Estimates, from a fitted model

Each compound, then its ML-estimated band gap [eV]
Sc₀.₈Pr₀.₂CoO₃ | 1.5
Gd₀.₀₄Eu₂.₉₆WO₆I₃ | 2.0
Pnma Pb0.2Ge0.8Se | 1.0
Cd₈Sn₄S₁₅ | 2.1
Ba3ScInO6 | 3.7
BrO₃Tl | 4.2
Zn₀.₉₇Ba₀.₀₃Bi₂O₆ | 1.7
BaPrO₂Cl | 4.8
KAl₀.₂₉Te₁.₇₁O₆ | 2.1
SiOs₃O₈ | 0.8
Fe₅Sb₂Te₈ | 0.29
Ca₀.₉₂Sr₀.₀₈Te | 3.6
Ba₂YGaTe₄Se | 1.2
Tm(RbSe)₃ | 2.6
HgZrN₂ | 1.9
Fe2Ge0.02Si0.98Se4 | 0.73